A fitted model's guesses for real and hypothetical materials.

Crystal & Symmetry & Functional & Predicted electronic band gap [eV] \\
\hline
tetragonal Ag3 Ir1 Mg4 & P4/mmm & ML-r²SCAN & 0.00 \\